Machine-learning estimates, not calculations

film of LaRh(010) on Ti₂O(0001); ML-r2SCAN+rVV10; work of separation: 3 J/m²
film of Lu(10-11) on Nb₂GaC(10-10); ML-r2SCAN+rVV10; work of separation: 2.74 J/m²
film of Ga(111) on Rb₂SnCl₆(111); ML-r2SCAN+rVV10 (remark: this method failed a lab check: work of separation); work of separation: 0.48 J/m²
film of AlP(110) on KCl(110); ML-r2SCAN+rVV10; work of separation: 0.36 J/m²
film of Ti₅Si₃(0001) on cubic C(111); ML-r2SCAN+rVV10 (remark: this method failed a lab check: work of separation); work of separation: 5.06 J/m²
film of ScPd₃(100) on Mo₂N(101); ML-r2SCAN+rVV10; work of separation: 3.79 J/m²
film of Hf₃Ge₂(111) on V₃Si(110); ML-r2SCAN+rVV10; work of separation: 4.26 J/m²
film of Ni₂In₃(10-10) on WN(0001); ML-r2SCAN+rVV10; work of separation: 3.83 J/m²
Fm-3m LaTe(100) on R-3c FeBO3(10-14); ML-r2SCAN+rVV10 (remark: this method failed a lab check: work of separation); work of separation: 1.36 J/m²
P6/mmm CoSn(10-10) on Pm-3m CoAl(110); ML-r2SCAN+rVV10; work of separation: 3.11 J/m²
film of CaTe(100) on BaHCl(001); ML-r2SCAN+rVV10; work of separation: 0.74 J/m²
film of Tm(0001) on ScB₂(10-11); ML-r2SCAN+rVV10; work of separation: 3 J/m²
film of TlBiS₂(0001) on WS₂(0001); ML-r2SCAN+rVV10; work of separation: 0.23 J/m²
P21/m HfTe3(001) on Pm-3m MgAg(111); ML-r2SCAN+rVV10; work of separation: 1.03 J/m²
film of CuTe(001) on PtGe(101); ML-r2SCAN+rVV10; work of separation: 0.75 J/m²
film of ZrSiS(001) on Co₂Si(100); ML-r2SCAN+rVV10; work of separation: 2.48 J/m²
film of Ca(100) on Hf₃Si₂(111); ML-r2SCAN+rVV10; work of separation: 1.98 J/m²
Fm-3m Pt(100) on P4/nmm ZrS(001); ML-r2SCAN+rVV10; work of separation: 2.51 J/m²
film of TmIn₃(100) on Ho₂O₂Se(0001); ML-r2SCAN+rVV10 (remark: this method failed a lab check: work of separation); work of separation: 1.2 J/m²
film of Zr₅Ge₃(0001) on PbS(111); ML-r2SCAN+rVV10 (remark: this method failed a lab check: work of separation); work of separation: 2.35 J/m²
film of NbB₂(11-20) on hexagonal GaN(10-10); ML-r2SCAN+rVV10 (remark: this method failed a lab check: work of separation); work of separation: 2.72 J/m²
Pm-3n V3Sb(111) on P63/mmc Tm(10-11); ML-r2SCAN+rVV10; work of separation: 3.15 J/m²
film of Y₂C(10-14) on Hf(0001); ML-r2SCAN+rVV10; work of separation: 2.38 J/m²
P63/mmc Ho(0001) on Im-3m Nb(110); ML-r2SCAN+rVV10; work of separation: 3.27 J/m²